Machine-learning estimates, not calculations

compound  space group  system  theory  remark  result
zincblende gallium arsenide  F-43m  Li on the Ga site neighboring the Cu interstitial  ML-hybrid DFT (HSE06)  shallow levels aren't counted  acceptor ionization energy (-/0) 0.05 eV
sinoite (disilicon dinitride oxide)  -  In on the Si site neighboring the Cl interstitial  surrogate hybrid DFT (HSE06)  shallow levels aren't counted  acceptor ionization energy (-/0) 3.04 eV
theta-alumina  -  H interstitial neighboring the Na interstitial  ML-predicted hybrid DFT (HSE06)  shallow levels aren't counted  transition level (0/2+) above Ev 3.68 eV
tetragonal rutile tin dioxide  -  Be on the Sn site neighboring the H interstitial  estimated hybrid DFT (HSE06)  shallow levels aren't counted  double donor level (+/2+) above Ev 0.03 eV
4H-silicon carbide  P63mc  B on the Si site neighboring Sn on the C site  ML-predicted hybrid DFT (HSE06)  shallow levels aren't counted  donor level (0/+) above Ev 0.95 eV
alpha-quartz GeO2  P3121  S on O's site next to interstitial Na  ML-estimated hybrid DFT (HSE06)  shallow levels aren't counted  transition level (0/2+) above Ev 3.05 eV
monoclinic HfO2  P21/c  W on Hf's site next to interstitial Cu  ML-hybrid DFT (HSE06)  shallow levels aren't counted  transition level (3+/4+) above Ev 1.73 eV
wurtzite gallium nitride  -  Ba on the Ga site neighboring Mg on the Ga site  ML-predicted hybrid DFT (HSE06)  shallow levels aren't counted  acceptor ionization energy (-/0) 1.03 eV
ordered Hf0.5Zr0.5O2  Pc  Sb on the Zr site neighboring Si on the Zr site, an ordered alloy  surrogate hybrid DFT (HSE06)  shallow levels aren't counted  double donor level (+/2+) above Ev 0.78 eV
2H-aluminum nitride  -  Ge on the Al site neighboring Re on the Al site  surrogate hybrid DFT (HSE06)  shallow levels aren't counted  donor level (0/+) above Ev 3.99 eV
IGZO  P2/m  Sc on the Ga site neighboring the Fe interstitial, an ordered alloy  ML-predicted hybrid DFT (HSE06)  shallow levels aren't counted  donor level (0/+) above Ev 2.84 eV
wurtzite zinc oxide  -  Al on the Zn site neighboring Sb on the Zn site  surrogate hybrid DFT (HSE06)  shallow levels aren't counted  triple donor level (2+/3+) above Ev 1.25 eV